Estimates for ideal, clean interfaces

Q: What does ML-estimated r2SCAN+rVV10 give for a film of orthorhombic SrCO3 (101) on cubic Bi4Si3O12 (100)?
A: The work of separation (WoS) is 0.6 J m⁻².

Q: What does ML-estimated r2SCAN+rVV10 give for Fm-3m Rh(111) on P63mc GaN(10-10) (remark: this method failed a lab check: work of separation)?
A: The work of separation (WoS) is 2.6 J m⁻².

Task: estimate the ML-estimated r2SCAN+rVV10 result for a film of fcc Pt (100) on tetragonal Bi2O2Te (101) (remark: this method failed a lab check: work of separation).
Answer: work of separation (WoS) 2.2 J m⁻²

Task: estimate the ML-estimated r2SCAN+rVV10 result for a film of cubic LaRh2 (110) on fcc Rh (111).
Answer: work of separation (WoS) 3.8 J m⁻²